Estimated by a model fitted to DFT

| crystal | symmetry | case | theory | remark | result |
|---|---|---|---|---|---|
| anatase TiO2 | - | Mo occupying one Ti site in the first coordination shell of a single W atom replacing Ti | surrogate HSE06 | shallow levels aren't counted | transition level above valence band (+3/+2) 3 eV |
| cubic Y2O3 | Ia-3 | complex of substitutional C on the O sublattice and Hf in place of one Y atom | estimated HSE06 | shallow levels aren't counted | transition level for +3/+2 relative to the VBM 2.65 eV |
| bixbyite Sc2O3 | - | complex of Mo substituting for Sc and Cd on the Sc sublattice at nearest-neighbour separation | estimated HSE06 | shallow levels aren't counted | transition level above valence band (+2/+1) 2.01 eV |
| monoclinic ZrO2 | - | W_Zr substitutional defect with the F-on-O substitution as its nearest neighbour | ML-predicted HSE06 | shallow levels aren't counted | ε(-1/-2) above the valence band maximum 5.14 eV |
| α-Al2O3 | - | one Fe atom in place of a host Al atom and a single C atom replacing O on neighbouring sites | ML-HSE06 | shallow levels aren't counted | location of ε(-1/-2) above the valence band edge 5.33 eV |
| bulk 2H-WSe2 | - | Re-on-W substitution adjacent to interstitial W | ML-HSE06 | shallow levels aren't counted | ε(+2/+1) − E_V 0.24 eV |
| rock-salt MgO | - | Li_Mg-Te_O pair | ML-predicted HSE06 | shallow levels aren't counted | location of ε(+5/+3) above the valence band edge 0.27 eV |
| monoclinic HfO2 | - | Ag_Hf-Re_Hf complex | estimated HSE06 | shallow levels aren't counted | +2/+1 level relative to the VBM 0.97 eV |
| zinc-blende BAs | - | one Se atom in place of a host As atom in the first coordination shell of Sr substituting for B | ML-HSE06 | shallow levels aren't counted | +2/+1 thermodynamic level (from VBM) 0.06 eV |
| C | Fd-3m | Cr occupying one C site as a nearest neighbour of a single Ge atom replacing C | estimated HSE06 | shallow levels aren't counted | E(+1/0) − E_VBM 2.52 eV |
| tetragonal SrTiO3 | - | silver replacing a titanium atom paired with silicon in place of one strontium atom | estimated HSE06 | shallow levels aren't counted | position of the -1/-2 level above the VBM 3.29 eV |
| CuAu-I ordered InGaAs2 | P-4m2 | missing arsenic atom paired with an extra, interstitial lithium atom, an ordered alloy | surrogate HSE06 | shallow levels aren't counted | energy of the +2/0 transition above the valence band top 0.45 eV |
| HfSiO4 | I41/amd | carbon replacing an oxygen atom paired with a silicon vacancy | surrogate HSE06 | shallow levels aren't counted | thermodynamic +6/+5 level above the valence band 0.33 eV |
| alpha-quartz GeO2 | P3121 | nearest-neighbour configuration of Nb on the Ge sublattice and a single O atom replacing Ge | estimated HSE06 | shallow levels aren't counted | +1/-1 level, VBM-referenced 3.54 eV |
| 4H-SiC | P63mc | nearest-neighbour configuration of the Ag_Si substitutional defect and Ba occupying one C site | surrogate HSE06 | shallow levels aren't counted | +1/0 charge-state transition energy above the VBM 0.78 eV |
| beta-Si3N4 | - | I on N's site next to P on Si's site | ML-HSE06 | shallow levels aren't counted | transition level above valence band (-1/-2) 5.04 eV |
| rhombohedral LaAlO3 | R-3c | In on Al's site next to Na on La's site | ML-estimated HSE06 | shallow levels aren't counted | thermodynamic -1/-2 level above the valence band 0.65 eV |
| hexagonal La2O3 | - | nearest-neighbor pair of interstitial K and Ge replacing a La atom | surrogate HSE06 | shallow levels aren't counted | ε(+2/0) referenced to the valence band edge 3.31 eV |
| bixbyite In2O3 | Ia-3 | Be on In's site next to Sn on In's site | surrogate HSE06 | shallow levels aren't counted | ε(+1/0) referenced to the valence band edge 0.86 eV |
| wurtzite GaN | P63mc | C on N's site next to interstitial F | estimated HSE06 | shallow levels aren't counted | thermodynamic -1/-2 level above the valence band 1.88 eV |
| cubic BN | - | B on N's site next to interstitial Na | ML-predicted HSE06 | shallow levels aren't counted | 0/-1 level relative to the VBM 3.01 eV |
| zinc-blende GaSb | - | nearest-neighbor pair of a vacancy on the Sb site and Zr on the Ga site | ML-HSE06 | shallow levels aren't counted | thermodynamic charge transition level (0/-1) from the valence band 0.56 eV |
| zinc-blende ZnS | - | single Sr atom replacing Zn next to the Hf-on-Zn substitution | estimated HSE06 | shallow levels aren't counted | +1/0 charge-state transition energy above the VBM 2.59 eV |
| low quartz (SiO2) | - | Sr on Si's site next to interstitial N | ML-predicted HSE06 | shallow levels aren't counted | E(+2/+1) − E_VBM 0.51 eV |